Surrogate-model predictions

Crystal & Space group & System & Theory & Remark & Result \\
\hline
monoclinic HfO2 & - & Be on Hf's site next to In on Hf's site & ML-HSE06 & - & binding energy for E_F pinned at the host's own trapped hole's level 0.96 eV \\
4H-SiC & - & Zr on C's site next to interstitial Li & ML-HSE06 & shallow levels aren't counted & energy of the +1/-1 transition above the valence band top 3 eV \\
monoclinic ZrO2 & P21/c & nearest-neighbor pair of a Na interstitial and the O vacancy & ML-HSE06 & - & binding energy for E_F pinned at the host's own trapped hole's level -0.09 eV \\
θ-Al2O3 & - & first-neighbour pair formed by a single Cu atom replacing Al and Ca occupying one Al site & ML-HSE06 & - & binding energy when E_F lies at the valence band's top 0.38 eV \\
β-Ga2O3 & - & C on O's site next to Ge on Ga's site & ML-predicted HSE06 & shallow levels aren't counted & thermodynamic charge transition level (+5/+1) from the valence band 1.95 eV \\
bulk hexagonal BN & - & one Be atom in place of a host B atom in the first coordination shell of Ca occupying one B site & estimated HSE06 & - & pair binding energy at total charge +1 1.7 eV \\